Values estimated by a neural network for real and hypothetical materials

Compound; Symmetry; System; Functional; Remark; Result
V (110) bonded to Sc2O3 (110); -; -; ML-r2SCAN+rVV10 with HSE06 band edges; -; n-type Schottky barrier 1.3 eV
amorphous Co81P9Mo8C2; -; -; ML-r²SCAN; a learned potential made the glass; ΔE_form 0.1 eV per atom
Be4AlAsSe4; R3m; (11-20) surface; ML-r²SCAN; -; IP 5.8 eV
amorphous Si0.9Sc0.1OxNy (N/(N+O) = 0.09); -; -; ML-r²SCAN; a learned potential made the glass; energy of formation per atom -2.8 eV per atom